Estimates, from a fitted model

For each compound: ML-estimated average volume per atom [Å³]; ML-estimated rigidity [GPa]; ML-estimated energy of formation [eV/atom]; ML-estimated thermal conductivity λ [W/m·K]; ML-estimated Young's modulus [GPa]
H14PbS2Br4N2O4: 13.47 7.5 -0.68 0.70 19
Hg0.94Cu0.06Sc2O4: 12.81 52 -2.94 4.2 140
Pr4As3Ru7O26: 12.35 55 -1.97 3.3 150
K0.96Na0.04H4F5: 11.70 7.5 -1.98 1.7 19
Pt17S15: 18.04 40.9 -0.42 20 110
Al10Fe3SiO20: 9.99 91 -3.09 5.0 240
LaTlGa4S8: 23.4 21.3 -1.15 0.72 56
WSe0.06S1.94 (space group P63/mmc, hexagonal): 17.83 42.6 -0.89 80 100